A fitted model's guesses for materials that may not exist:

1. amorphous B70C19N11 at 1.877 g/cm³: ML-r2SCAN+rVV10 (remark: a learned potential made the glass) Young's modulus E 191 GPa
2. Rb3BiTe3 (space group P213): ML-r2SCAN+rVV10 electron effective mass m* 3 m_e
3. RhCa2Sr (space group Cmcm): ML-r2SCAN B_0 26 GPa
4. Zn12W11TeO48 (space group C2): ML-r2SCANh formation energy per atom -2.0 eV atom⁻¹
5. HfS4 (space group P4/nbm), (001)-oriented surface: ML-r2SCAN+rVV10 γ_surf 0.2 J/m2
6. Ba4Ca3SrGe8O24 (space group P-1): ML-r2SCAN formation energy per atom -2.5 eV atom⁻¹
7. Re3Ag7P4S4I2Br18 (space group P-1): ML-HSE06 estimated E_gap 2.3 eV
8. CrAcO3 (space group Pm-3m), (100)-oriented surface: ML-r2SCAN r2SCAN E_ad(NH3) -1.1 eV
9. FeCuYO4 (space group P2/m): ML-r2SCAN+U G 60 GPa
10. AuCrTi2 (space group P4/mmm), (101)-oriented surface: ML-r2SCAN electron work function 3.8 eV
11. Al3Ta/SiO2: ML-r2SCAN (remark: a learned potential made the glass) unrelaxed work of separation 0.8 J/m2
12. PaLiO3 (space group R-3c): ML-r2SCAN hole mass 1.3 m_e
13. Zr4Be2Ni17Ir2 (space group P-1), (101) surface: ML-r2SCAN γ_surf 2.4 J/m2
14. H in Au at 450 K: ML-r2SCAN Gibbs energy of GB segregation -0.1 eV
15. Ni4Ru3B4C3 (space group I4/mmm): ML-r2SCAN bulk resistivity at room temperature 26 μΩ-cm
16. Al3SrSi (space group P2_1/c), neutral Si vacancy, μ_Si at the Si-rich limit: ML-r2SCAN defect formation energy 1.2 eV
17. Zn4MgS5 (space group I-4), S vacancy, growth conditions most conducive to defect formation: ML-r2SCAN+rVV10 with HSE06 band edges (remark: further charges may be stable) midgap formation energy 2.2 eV
18. B10Fe45H11Si34 glass (mass density 2.639 g cm⁻³): ML-r2SCAN+rVV10 (remark: a learned potential made the glass) energy of formation from the elements 0.2 eV atom⁻¹
19. In3CuY3Ge2 (space group P-62m): ML-r2SCAN B_0 78 GPa
20. ScCu2Ga on β-Ga2O3(-201): ML-r2SCAN γ_int -2.1 J/m2
21. Os5TaHf4 (space group P4/mmm): ML-r2SCAN G 120 GPa
22. YPt2 (110) [Fd-3m]/Mg2NF (001) [I4_1/amd] contact: ML-r2SCAN+rVV10 with HSE06 band edges (remark: this method failed a lab check) E_c − E_F at the interface 1.4 eV
23. BL Bi3Se4: ML-r2SCAN+rVV10 (remark: this method failed a lab check) interfacial work of separation 0.31 J/m2
24. Rh5HfSi (space group P4/mmm), (101)-oriented surface: ML-RPBE OOH adsorption energy (RPBE) 2.8 eV
25. Y2LaSe4 (space group Cmcm): ML-r2SCAN+rVV10 estimated E_gap 0.0 eV
26. pabstite (SnBaSi3O9), N at the O position: ML-r2SCAN with HSE06 band edges (remark: further charges may be stable) (0/−1) defect level above the top of the valence band 2.7 eV
27. Zn4Fe3 (space group P6_3/m), (0001)-oriented surface: ML-RPBE RPBE-calculated oxygen adsorption energy ΔE_O* -0.4 eV
28. Mg (10-11) [P6_3/mmc]/NaBr (100) [Fm-3m] contact: ML-r2SCAN+rVV10 with HSE06 band edges (remark: this method failed a lab check) E_c − E_F at the interface 1.5 eV
29. monolayer Bi2Te3 on ZrSiS: ML-r2SCAN+rVV10 unrelaxed work of separation W_sep 0.3 J/m2
30. OsZnCl6 (space group P-31c), (0001)-oriented surface: ML-r2SCAN+rVV10 ionisation energy 6.6 eV
31. InGdO2 (space group P-1): ML-r2SCAN B_0 75 GPa
32. Ga2ZnGeN4 (space group I-42m), Si at the Ga position: ML-HSE06 (remark: further charges may be stable) (+1/0) defect level above the top of the valence band 3.0 eV